Surrogate-model predictions

[ML-predicted r2SCAN] Al2O3, 0 state of Fe atom at an interstitial site, θ-phase: migration barrier = 0.15 eV